compound  space group  system  theory  surface energy per unit area [J m⁻²]
TePb16SO23  P-1  (100) surface  ML-r²SCAN+rVV10  0.39
tetragonal InBP<sub>2</sub>(110) slab  #122  -  ML-r²SCAN+rVV10  1.06